# Predictions of a model fitted to DFT for known or invented materials (not simulated directly)

compound  space group  theory  largest shear piezoelectric modulus d [pC/N]
MnZnIn4Te4Se4  Fmm2  ML-r²SCAN+rVV10 and r²SCAN  7
CsAlCr4S8  F-43m  ML-r²SCAN and HSE06  2.0